# Output of a DFT surrogate for materials that may not exist

| crystal | space group | theory | estimated band gap [eV] |
|---|---|---|---|
| Y12RuGe8Rh3 | Amm2, No. 38 | ML-HSE06 | 0.0 |